These calculated values have been blurred a little, so none is exact.

Our approximate r2SCAN+rVV10 with HSE06 band edges estimate of the conduction band offset of WSeTe with respect to ZrSSe for WSeTe on ZrSSe (remark: unreliable, as it has next to no gap) is about 0.83 eV.
Note that the approximate r2SCAN+rVV10 with HSE06 band edges conduction band offset of MoSeS with respect to ZrSe2 for the MoSeS/ZrSe2 vdW heterojunction is about 0.03 eV.
Q: What is the approximate r2SCAN+rVV10 with HSE06 band edges conduction band offset of MoSTe with respect to Mo0.25W0.75Se2 for MoSTe on Mo0.25W0.75Se2? A: about 0.4 eV.
Method: approximate r2SCAN+rVV10 with HSE06 band edges; property: conduction band offset of MoSTe with respect to Mo0.75W0.25S2; structure: the MoSTe/MoxW1−xS2 (x = 0.75) vdW heterojunction; value: 0.6 eV.
Approximate r2SCAN+rVV10 with HSE06 band edges puts the conduction band offset of Mo0.25W0.75Te2 with respect to HfS2 for the MoxW1−xTe2 (x = 0.25)/HfS2 vdW heterojunction (remark: unreliable, as it has next to no gap) at about 1.00 eV.
Based on approximate r2SCAN+rVV10 with HSE06 band edges, the conduction band offset of BN with respect to SnS for the BN/SnS vdW heterojunction is estimated at about 1.56 eV.
The approximate r2SCAN+rVV10 with HSE06 band edges number for the conduction band offset of PtSSe with respect to Mo0.75W0.25Te2 of the PtSSe/MoxW1−xTe2 (x = 0.75) vdW heterojunction is about 0.01 eV.
Entry for SnSe2 on ZrNI: approximate r2SCAN+rVV10 with HSE06 band edges conduction band offset of SnSe2 with respect to ZrNI = about -0.5 eV.
If you need the conduction band offset of MoSeTe with respect to WSe2 for the MoSeTe/WSe2 vdW heterojunction, approximate r2SCAN+rVV10 with HSE06 band edges gives about 0.2 eV.
In this work, the conduction band offset of Bi2Te2S with respect to In2Se3-tet for Bi2Te2S on In2Se3-tet at the approximate r2SCAN+rVV10 with HSE06 band edges level is about -0.93 eV.
In the case of the PtSe2/PtTeS vdW heterojunction, the conduction band offset of PtSe2 with respect to PtTeS from approximate r2SCAN+rVV10 with HSE06 band edges is about 1.01 eV.
